Estimates from a network trained on simulations (not simulated directly)

1. amorphous 47.8ZrO2–23.3MgO–11.1La2O3–17.8SiO2 (mol%): ML-r²SCAN+rVV10 (remark: a learned potential made the glass) formation energy -3.47 eV/atom
2. amorphous B16Fe52Hf20Zr12 alloy: ML-r2SCAN (remark: a learned potential made the glass) formation energy -0.05 eV/atom